{"compound": "amorphous Co52Al37Lu11 oxynitride with 50% N", "method": "ML-r²SCAN", "remark": "a learned potential made the glass", "static dielectric constant": 14.1}
{"compound": "amorphous Zr-Bi-Hf-O (cation ratio Zr:Bi:Hf = 54:32:14)", "method": "ML-r²SCAN", "remark": "a learned potential made the glass", "static dielectric constant": 24.7}
{"compound": "amorphous Sr44Ga26La23Pd7 oxynitride with 39% N", "method": "ML-r²SCAN", "remark": "a learned potential made the glass", "static dielectric constant": 18.2}
{"compound": "amorphous Ge70Al30 oxide", "method": "ML-r²SCAN", "remark": "a learned potential made the glass", "static dielectric constant": 6.85}
{"compound": "amorphous germanium-tellurium-sulfur (28 at.% Ge, 64 at.% Te and 8 at.% S)", "method": "ML-r²SCAN", "remark": "a learned potential made the glass", "static dielectric constant": 24.7}
{"compound": "amorphous Y-Ta-Al-O (cation ratio Y:Ta:Al = 54:37:9)", "method": "ML-r²SCAN", "remark": "a learned potential made the glass", "static dielectric constant": 18.6}
{"compound": "amorphous (Zn0.77Mg0.23)O", "method": "ML-r²SCAN", "remark": "a learned potential made the glass", "static dielectric constant": 11.3}
{"compound": "amorphous Bi-Ge-La-O (cation ratio Bi:Ge:La = 42:37:21)", "method": "ML-r²SCAN", "remark": "a learned potential made the glass", "static dielectric constant": 18.7}